Estimated by a model fitted to DFT

When a nearest-neighbor pair of a Mg_Cu substitution and a Be_Cu substitution in cuprite Cu2O is calculated with surrogate HSE06, the neutral binding energy is 0.7 eV.

When a complex of a Cu interstitial and a F interstitial in θ-Al2O3 is calculated with ML-HSE06, the pair binding energy at total charge 0 is 0.94 eV.

We ran ML-predicted HSE06 on Br in place of one O atom paired with a Li atom occupying a Zn site in wurtzite ZnO and found that its binding energy in the neutral charge state is 3.32 eV.

When a nearest-neighbor pair of substitutional Si on the C sublattice and F replacing a C atom in cubic diamond (C) is calculated with ML-predicted HSE06, the binding energy evaluated at the valence band's top is 1.68 eV.

We ran estimated HSE06 on interstitial C beside Sc substituting for Ga in beta-Ga2O3 and found that its binding energy of the 0 complex is 0.29 eV.

We ran ML-estimated HSE06 on Nb occupying one Ga site directly beside an interstitial Be atom in wurtzite GaN (space group P63mc) and found that its binding energy, neutral complex from neutral partners is 0.81 eV.

We ran ML-predicted HSE06 on C on N's site next to I on N's site in cubic BN and found that its binding energy for C_N(-1) + I_N(0) → C_N–I_N(-1) is 0.47 eV.

We ran estimated HSE06 on the first-neighbour pair formed by Ga at a site normally held by W and Ti substituting for W in bulk 2H-WS2 and found that its binding energy of the pair in charge state -3 is -0.62 eV.

When a complex of substitutional Br on the O sublattice and interstitial Ni in bixbyite In2O3 (space group Ia-3) is calculated with ML-HSE06, the complex binding energy with E_F at the conduction band's bottom is 0.17 eV.

We ran ML-estimated HSE06 on Be at an interstitial site with Mn at an interstitial site as its nearest neighbour in zinc-blende GaSb and found that its binding energy evaluated at mid-gap is 0.65 eV.

When the first-neighbour pair formed by the Te-on-As substitution and the Ca-on-Al substitution in zinc-blende AlAs is calculated with estimated HSE06, the association energy for Ca_Al(-1) + Te_As(+1) → Ca_Al–Te_As(0) is 0.57 eV.

When a nearest-neighbor pair of a V_Zr vacancy and copper at a zirconium site in monoclinic ZrO2 is calculated with surrogate HSE06, the charge-neutral pair binding energy is 1.09 eV.

When substitutional Sc on the Al site and C occupying one Al site on neighbouring sites in wurtzite AlN is calculated with estimated HSE06, the neutral complex dissociation energy is 0.61 eV.

When Cu replacing a Si atom paired with a missing N atom in Si2N2O (space group Cmc21) is calculated with ML-estimated HSE06, the binding energy associated with Cu_Si(+1) + v_N(+1) → Cu_Si–v_N(+2) is 3.52 eV.

We ran ML-HSE06 on the first-neighbour pair formed by a single Nb atom replacing Si and Ti at a site normally held by Si in HfSiO4 (space group I41/amd) and found that its binding energy for Nb_Si(+1) + Ti_Si(0) → Nb_Si–Ti_Si(+1) is 0.11 eV.

We ran ML-HSE06 on Mn on Si's site next to Sc on C's site in 4H-SiC and found that its binding energy for Mn_Si(0) + Sc_C(0) → Mn_Si–Sc_C(0) is 1.63 eV.

We ran ML-estimated HSE06 on a nearest-neighbor pair of a K interstitial and a Re_Hf substitution in monoclinic HfO2 and found that its charge-neutral pair binding energy is 1.28 eV.

We ran ML-HSE06 on the nearest-neighbour configuration of one N atom in an interstitial position and Pt occupying one Si site in silicon and found that its complex binding energy for total charge +1 is 1.31 eV.

We ran ML-predicted HSE06 on a Fe_i interstitial beside Br substituting for S in 2H-MoS2 (space group P63/mmc) and found that its fixed-charge binding energy (q = +2) is -0.48 eV.

We ran ML-HSE06 on the Br_Te-F_Te complex in zinc-blende CdTe and found that its binding energy for all-neutral constituents is 0.69 eV.

We ran ML-predicted HSE06 on the Hf_Sn-P_Sn pair in rutile SnO2 (space group P42/mnm) and found that its binding energy evaluated at the valence band's top is 0.28 eV.

When P on the O site next to a Zr atom occupying a Mg site in MgO (space group Fm-3m) is calculated with ML-estimated HSE06, the binding energy of the pair in charge state +1 is 1.74 eV.

We ran ML-estimated HSE06 on La substituting for Si next to Sn in place of one Si atom in β-Si3N4 (space group P63/m) and found that its binding energy at E_F = the valence band's top is 0.28 eV.

We ran estimated HSE06 on one P atom in place of a host Ge atom and an extra Na atom between lattice sites side by side in germanium and found that its binding energy (positive if they attract) (between neutral defects) is 0.09 eV.